{"compound": "orthorhombic La2CuGa3", "space_group": "Fmmm, orthorhombic", "method": "ML-r2SCAN meta-GGA", "Im ε_inter at ħω = 1 eV": 27}
{"compound": "monoclinic KLiSi2O5", "space_group": "P2_1/c, monoclinic", "method": "ML-r2SCAN shifted to the HSE06 gap", "estimated offset of the absorption onset above the band gap [eV]": 0.46}
{"compound": "monoclinic Ba2Au2Al", "space_group": "C2/c, monoclinic", "method": "ML-r2SCAN meta-GGA", "fraction of incident sunlight absorbed by an opaque specimen [%]": 39}
{"compound": "monoclinic Li5Nb2N5", "space_group": "C2/m, monoclinic", "method": "ML-r2SCAN shifted to the HSE06 gap", "static electronic birefringence": 0.3}
{"compound": "monoclinic CaSnSb2S6", "space_group": "C2/c, monoclinic", "method": "ML-r2SCAN+rVV10", "phonon contribution to the Helmholtz free energy (T = 200 K) [meV/atom]": 9}
{"compound": "orthorhombic Sc6NbLi5", "space_group": "Immm, orthorhombic", "method": "ML-r2SCAN meta-GGA", "spectral reflectance R(λ) at 450 nm [%]": 51}
{"compound": "rhombohedral PbMg3(CO3)4", "space_group": "R32, rhombohedral", "method": "ML-r2SCAN+SOC", "spin splitting ΔEVB [meV]": 1.4}
{"compound": "triclinic C20H26N4O6S2", "space_group": "P-1, triclinic", "method": "ML-r2SCAN+rVV10", "conduction-band density-of-states effective mass [m0]": 7}
{"compound": "K2Rb2AgBi2Br13", "space_group": "C2/c", "method": "ML-r2SCAN+rVV10", "conduction-band density-of-states effective mass [m0]": 6}
{"compound": "Na18RaMg2Hf6Zr6N24", "space_group": "P-3m1", "method": "ML-HSE06 hybrid DFT", "estimated smallest valence-to-conduction band separation at the same k-point [eV]": 2.1}
{"compound": "cubic Sn3CoPtN", "space_group": "P2_13, cubic", "method": "ML-r2SCAN meta-GGA", "product of resistivity and mean free path [×10⁻¹⁶ Ω m²]": 48}
{"compound": "orthorhombic P5CuZn6", "space_group": "Cmmm, orthorhombic", "method": "ML-r2SCAN meta-GGA", "visible transmittance T_vis at a film thickness of 10 nm [%]": 47}
{"compound": "VAg4", "space_group": "I4/m", "method": "ML-r2SCAN meta-GGA", "DFT+SOC formation energy [eV atom⁻¹]": 0.1}
{"compound": "orthorhombic CaAlRhO4", "space_group": "Imma, orthorhombic", "method": "ML-r2SCAN meta-GGA", "crystallographic density Dx [g/cc]": 4.8}
{"compound": "PtAu2Zn", "space_group": "P4/mmm", "method": "ML-r2SCAN meta-GGA", "universal anisotropy factor AU": 0.5}
{"compound": "CaO(100)/cubic LaAlO3(110)", "method": "ML-r2SCAN+rVV10 with HSE06 band edges", "band offset CBM(CaO) − CBM(LaAlO3) [eV]": 1.7}
{"compound": "trigonal Hf4Mg6Zn3RhAu", "space_group": "P-3m1, trigonal", "method": "ML-r2SCAN meta-GGA", "worst-axis resistivity scaling figure of merit ρ0 × λ [×10⁻¹⁶ Ω m²]": 30}
{"compound": "monoclinic Ba8PdGa2", "space_group": "C2/m, monoclinic", "method": "ML-r2SCAN meta-GGA", "average sound speed v_avg [km s⁻¹]": 1.4}
{"compound": "Rb2PtSi2", "space_group": "Cmcm", "method": "ML-r2SCAN+rVV10", "Young's modulus [GPa]": 34}
{"compound": "Ba2CaNi7Ge4B18", "space_group": "R-3m", "method": "ML-r2SCAN meta-GGA", "400–700 nm absorption cross section per volume of a sphere in water in the small-particle limit [μm²/μm³]": 15}
{"compound": "SrCaO8", "space_group": "P4/mbm", "method": "ML-r2SCAN shifted to the HSE06 gap", "birefringence Δn at 589 nm": 0.3}
{"compound": "rhombohedral NiHf8Ga4Te8", "space_group": "R-3m, rhombohedral", "method": "ML-r2SCAN meta-GGA", "density of states at the Fermi level [per eV per atom]": 0.31}
{"compound": "triclinic Na2V(SO4)H3", "space_group": "P-1, triclinic", "method": "ML-r2SCAN+U", "longitudinal speed of sound [km s⁻¹]": 4.8}
{"compound": "tetragonal NaMg2GaS4", "space_group": "I-42m, tetragonal", "method": "ML-r2SCAN+SOC", "spin splitting ΔEVB [meV]": 0.2}